Machine-learning estimates, not calculations

[surrogate r2SCAN+rVV10] cubic Cu3Au(100)/cubic YSe(100) interface: work of separation = 1.74 J/m²
[surrogate r2SCAN+rVV10] hexagonal Hf(0001)/monoclinic Ni5Ge3(110) interface: work of separation = 4.2 J/m²
[surrogate r2SCAN+rVV10] Fm-3m AcH2(110) on Im-3m Ir3Ge7(110): work of separation = 2.03 J/m²
[surrogate r2SCAN+rVV10] Cmcm HfGe2(021) on Fm-3m K2Se(110) (remark: this method failed a lab check: work of separation): work of separation = 0.57 J/m²
[surrogate r2SCAN+rVV10] orthorhombic ZrPtGe(001)/tetragonal K2MgH4(001) interface (remark: this method failed a lab check: work of separation): work of separation = 0.96 J/m²
[surrogate r2SCAN+rVV10] trigonal Ti3O(10-10)/trigonal SiO2(10-10) interface (remark: this method failed a lab check: work of separation): work of separation = 3.88 J/m²
[surrogate r2SCAN+rVV10] cubic ZnGa2O4(111)/rhombohedral B6P(01-12) interface: work of separation = 3.14 J/m²
[surrogate r2SCAN+rVV10] anti-Ruddlesden-Popper Ca4P2O(110)/cubic Ge(100) interface: work of separation = 1.08 J/m²
[surrogate r2SCAN+rVV10] hexagonal Dy(10-10)/B2 VTc(110) interface: work of separation = 3.37 J/m²
[surrogate r2SCAN+rVV10] Pt(001) on OsB2(210) (ruthenium diboride structure) (remark: this method has passed no lab check, and failed one on pairs that react): work of separation = 4.09 J/m²
[surrogate r2SCAN+rVV10] trigonal Co2AlSi2(0001)/TiO2(110) (P4_2/mnm) interface (remark: this method failed a lab check: work of separation): work of separation = 1.03 J/m²
[surrogate r2SCAN+rVV10] R32 Ni3Se2(10-11) on C2/m Ni3Sn4(001): work of separation = 1.34 J/m²
[surrogate r2SCAN+rVV10] hexagonal TiB2(10-11)/tetragonal InGaAs2(112) [zincblende (110)] interface (remark: this method failed a lab check: work of separation): work of separation = 1.67 J/m²
[surrogate r2SCAN+rVV10] cubic Co2MnSi(110)/rhombohedral Bi(0001) interface: work of separation = 1.3 J/m²
[surrogate r2SCAN+rVV10] 1T-PtTe2(0001)/orthorhombic BaCO3(100) interface (remark: this method failed a lab check: work of separation): work of separation = 0.29 J/m²
[surrogate r2SCAN+rVV10] tetragonal MnGa(001)/orthorhombic CaZrO3(001) interface (remark: this method failed a lab check: work of separation): work of separation = 1.69 J/m²
[surrogate r2SCAN+rVV10] hexagonal Nb3S4(10-10)/orthorhombic ScAlN2(010) [wurtzite (10-10)] interface (remark: this method failed a lab check: work of separation): work of separation = 2.31 J/m²
[surrogate r2SCAN+rVV10] hexagonal Tc(0001)/AlB2-type YSi2(11-20) interface: work of separation = 3.63 J/m²
[surrogate r2SCAN+rVV10] 1T-PtTe2(0001)/tetragonal ZrO2(101) interface (remark: this method failed a lab check: work of separation): work of separation = 0.39 J/m²
[surrogate r2SCAN+rVV10] Be(0001) on VC(001) (rock salt structure) (remark: this method has passed no lab check, and failed one on pairs that react): work of separation = 2.6 J/m²
[surrogate r2SCAN+rVV10] orthorhombic BaAg2(011)/cubic ScNiBi(110) interface (remark: this method failed a lab check: work of separation): work of separation = 1.44 J/m²
[surrogate r2SCAN+rVV10] cubic Ge(100)/tetragonal InGaSb2(001) [zincblende (100)] interface: work of separation = 1.35 J/m²
[surrogate r2SCAN+rVV10] B2 TbMg(100)/Ruddlesden-Popper Ca3Ti2O7(100) interface (remark: this method failed a lab check: work of separation): work of separation = 2.15 J/m²
[surrogate r2SCAN+rVV10] cubic InSb(110)/orthorhombic Sc2Se3(001) interface: work of separation = 0.41 J/m²